Predictions of a model fitted to DFT for known or invented materials.

crystal; space group; method; ΔH_f [eV atom⁻¹]
Zn2Co2SbTe; C2/m, monoclinic; ML-r²SCAN; -0.03
Hf3Pd2In; P4/mmm, tetragonal; ML-r²SCAN; -0.49
Li4LaBe4As5; I-4m2, tetragonal; ML-r²SCAN; -0.72
Sr3Zn9Pd2Rh; C2/m, monoclinic; ML-r²SCAN; -0.37
EuTa2O6; P4/mmm; ML-r²SCAN; -3.26
Pb2BiTaO6; R-3; ML-HSEsol; -1.82
Cu2Mo2Sb5; R-3, rhombohedral; ML-r²SCAN+rVV10; 0.05
CsMgPO4; Pnma, orthorhombic; ML-r²SCANh; -2.74
Pd2FeO4; I41/a; ML-r²SCAN+rVV10; -0.93
NaAgAu2Ga2O6; Cmcm; ML-r²SCAN; -1.23
In3IO8; Cmmm, orthorhombic; ML-optB86b-vdW; -1.20
H15C9Se6N5O5; P-1, triclinic; ML-r²SCAN+rVV10; -0.26
YbScF6; Fm-3m, cubic; ML-r²SCAN; -3.92
KCuCr4Se8; C2; ML-r²SCAN; -0.81
PaSc3Ru3; R3m, rhombohedral; ML-r²SCAN; -0.56
Hf2Ni5SiB2; P4/mbm, tetragonal; ML-r²SCAN; -0.61